Rough figures, taken from calculations and perturbed at random.

Modelling a substitutional Si impurity (Al or Ga site) at the Al₀.₂₅Ga₀.₇₅N/GaN(0001) interface (2.85×10¹⁴/cm²) with approximate DFT (r2SCAN), one finds that the segregation energy E_seg from the Al₀.₂₅Ga₀.₇₅N interior is about 0.02 eV.
The table lists the approximate DFT (r2SCAN) segregation energy from bulk Si for the copper interstitial defect at the interface formed by Si₀.₅Ge₀.₅ on the (110) face of silicon (1.19×10¹⁴/cm²) (remark: the alloy is an ordered stand-in) as about 0.1 eV.
Q: What is the approximate DFT (r2SCAN) segregation energy E_seg from the AlAs interior for an interstitial chlorine atom at the interface of AlAs grown on (001)-oriented GaAs (1.56×10¹⁴/cm²)? A: -0.06 eV.
The segregation energy from bulk Si that approximate DFT (r2SCAN) assigns to the oxygen interstitial defect at the interface formed by Si₀.₅Ge₀.₅ on the (001) face of silicon (1.69×10¹⁴/cm²) (remark: the alloy is an ordered stand-in) is -0.03 eV.
